Output of a DFT surrogate for materials that may not exist (not first-principles results):

We ran ML-r²SCAN with hybrid band edges on amorphous Nb0.6Sc0.4O2.1 on monolayer MoSe2 (remark: a learned potential made the glass; this method failed a lab check) and found that its electron barrier is 0.54 eV.

We ran ML-r²SCAN with HSE06's shift on a-Sb56Te24Ga20 (remark: a learned potential made the glass; this method failed a lab check) and found that its predicted Tauc gap is 0.29 eV.

When CsCrInGaTe4 (P-1) is calculated with ML-r2SCAN, the formation energy is -0.63 eV per atom.

When a-Si0.55Al0.45O1.27N0.34 is calculated with ML-r2SCAN (remark: a learned potential made the glass), the formation energy is -2.54 eV/atom.

We ran ML-r2SCAN on amorphous Si64La22B7Al7 oxynitride with 14% N (remark: a learned potential made the glass) and found that its static dielectric constant is 9.0.

When a vacancy on the Te sublattice (V_Te) in monoclinic CsAlTe2 (C2/c) (in the growth that favours it most) is calculated with ML-r²SCAN with HSE06 band edges (remark: further charges may be stable), the formation energy with Fermi level in mid gap is 1.57 eV.

When Br dissolved in Ni at 550 K is calculated with ML-r2SCAN, the free energy of segregation to grain boundaries is -1.27 eV.

We ran ML-HSE06+SOC on the interface of GaN with Cd0.0625Zn0.9375O, coherently strained to (10−10)-oriented ZnO (remark: this method failed a lab check) and found that its electron barrier from the first layer into the second is -0.44 eV.

We ran ML-HSE06+SOC on the interface of InP with In0.5625Ga0.4375As0.8125Sb0.1875, coherently strained to (001)-oriented InP (remark: this method failed a lab check) and found that its hole barrier from the first layer into the second is -0.71 eV.

When Cd2Si2SbP3 (C2) is calculated with ML-r2SCAN, the mean lattice thermal conductivity with one isotope of each element at 300 K by the Boltzmann equation in r2SCAN is 8.5 W/(m K).

We ran an ML model of a dielectric-dependent hybrid+SOC on the interface of Ba0.5Pb0.5HfO3 with Sr0.5Pb0.5ZrO3, coherently strained to (001)-oriented Sr0.5Pb0.5HfO3 (remark: this method failed a lab check) and found that its electron barrier from the first layer into the second is 0.35 eV.

We ran ML-r2SCAN on the interface between Zr2Ni and CdSe(0001) and found that its interface energy is -0.67 J/m².

When the interface of InAs with In0.3125Ga0.6875As0.4375Sb0.5625, coherently strained to (001)-oriented Al0.5Ga0.5Sb is calculated with ML-HSE06+SOC (remark: this method failed a lab check), the hole barrier from the first layer into the second is -0.41 eV.

When K(110) bonded to α-cristobalite-type SiO2(111) is calculated with ML-r²SCAN+rVV10 (remark: this method failed a lab check), the work of separation is 0.94 J/m².

We ran ML-r2SCAN on Zr3Nb3Sn2 (R32) and found that its bulk modulus is 133 GPa.

We ran ML-r²SCAN+rVV10 with HSE06 band edges on CuAu(101) bonded to Hf-terminated SrHfO3(010) and found that its electron barrier is 2.83 eV.